Estimated by a model fitted to DFT

- hexagonal NbSi2 (10-10)/hexagonal Ru7B3 (11-20) interface: surrogate r2SCAN+rVV10 ideal work of separation (W_sep) 4.9 J m-2
- orthorhombic FeAl3Si2 (100)/bcc Cs (100) interface: surrogate r2SCAN+rVV10 ideal work of separation (W_sep) 0.9 J m-2
- Nb (110)/NiSi (210) (MnP type) stack: surrogate r2SCAN+rVV10 (remark: this method has passed no lab check, and failed one on pairs that react) separation work 3.71 J m-2
- Im-3m V(110) on Fd-3m ZrMo2(110): surrogate r2SCAN+rVV10 ideal work of separation (W_sep) 4.76 J m-2